Calculated results with some random noise added

{"formula": "bixbyite In2O3", "sg": "No. 206", "case": "Ti_In–Vac_In center", "xc": "approximate HSE06 hybrid DFT", "remark": "the host may rearrange around Ti_In–v_In(+2); the host may rearrange around Ti_In–v_In(+1)", "trap level Et − Ev (2+/+) [eV]": 0.27}